Estimated by a model fitted to DFT

I-42d CdSnP2(110) on P-4m2 InGaP2(100) [zincblende (110)] | ML-estimated r2SCAN+rVV10 | separation work: 1.8 J/m²